Machine-learning estimates for known or invented materials (not calculations)

zirconium (space group No. 194), dilute limit of Sn doping by ML-DFT-r2SCAN => E_sol relative to the pure solute element -1.29 eV
CaHfO3/YScO3 heterostructure, strained to Ba0.5Ca0.5Sn0.75Ti0.25O3 (001) by an ML model of a dielectric-dependent hybrid with spin–orbit coupling (remark: this method failed a lab check) => valence-band edge of CaHfO3 above that of YScO3 -0.58 eV
Al0.125Ga0.875As0.5625Sb0.4375/In0.5Al0.1875Ga0.3125As heterostructure, strained to InP (001) by ML-HSE06 with spin–orbit coupling (remark: this method failed a lab check) => conduction-band edge of In0.5Al0.1875Ga0.3125As above that of Al0.125Ga0.875As0.5625Sb0.4375 -0.35 eV
melt-quenched amorphous Al31Se26S43 by ML-DFT-r2SCAN (remark: a learned potential made the glass) => static dielectric constant ε0 8.4
melt-quenched amorphous Ge17As43Te27S13 by ML-DFT-r2SCAN (remark: a learned potential made the glass) => static dielectric constant ε0 17.0
CdH9C13NO11 (space group No. 75) by ML-DFT-r2SCAN => hole effective mass mh* 8.7 mₑ
Gd1 Rb1 S2 (space group No. 6) by ML-DFT-HSE06 => ion-clamped dielectric constant 4.39
Al2 B2 Co3 (space group No. 65), B vacancy diffusion, path: the easiest by ML-r²SCAN on a learned potential's paths => diffusion energy barrier 1.03 eV
Mo2 Nb1 O12 Ti1 Y1 (space group No. 8) by ML-r²SCAN+rVV10 => ΔHf -2.77 eV atom⁻¹
Li2UBr6 (space group Fm-3m) by ML-r²SCAN+U => hole effective mass mh* 8.6 mₑ
Ga1 In1 S3 Te1 Zn1 (space group No. 1) by ML-r²SCAN+rVV10 => bulk modulus B0 42.7 GPa
RbLiNa2I4 (space group I222) by ML-r²SCAN+rVV10 => average electron effective mass 0.34 mₑ
Cu2 O5 Se1 (space group No. 12) by ML-r²SCAN and HSE06 => ion-clamped dielectric constant 3.50
melt-quenched amorphous 56.8HfO2·18.3La2O3·24.9ZrO2 by ML-r²SCAN+rVV10 (remark: a learned potential made the glass) => formation energy -3.75 eV atom⁻¹
MgZnTeSe (space group R3m), N on Se's site by ML-DD-RSH-CAM (remark: further charges may be stable) => (0/-) acceptor level above the valence band 0.16 eV
B4 Sc5 Ti1 (space group No. 166) by ML-DFT-r2SCAN => bulk modulus B0 98 GPa
Al2 S1 Se1 (space group No. 160) by ML-DFT-r2SCAN => electronic dielectric permittivity εel (r2SCAN meta-GGA) 5.56
Ge2 Mo1 O7 (space group No. 65) by ML-r²SCAN+rVV10 => estimated band-gap energy 0.47 eV
B1 Ge1 Na1 O4 (space group No. 82) by ML-DFT-r2SCAN => ion-clamped dielectric constant 2.71
NiAl2O4 (space group Cm), (010) surface by ML-r²SCAN+U+rVV10 => ionization potential (IP) 5.94 eV
O14 Sc3 Si4 Y1 (space group No. 14), temperature: 300 by ML-DFT-r2SCAN => κL (avg., isotopically pure, 300 K, r2SCAN-BTE) 4.7 W/m-K
In2 O9 Y4 (space group No. 14), point defect Y_i by ML-DD-RSH-CAM (remark: further charges may be stable) => (0/-) acceptor level above the valence band 5.31 eV
BaSr3Ti4O12 (space group P4/mmm), interstitial Sn by an ML model of the study of a defect (r²SCAN, against HSE06's band edges) (remark: further charges may be stable) => formation energy of the defect with the Fermi level at mid-gap, under growth conditions that favour it 2.54 eV
SrAl3Ge (space group Cmcm) by ML-r²SCAN+rVV10 => bulk modulus B0 60 GPa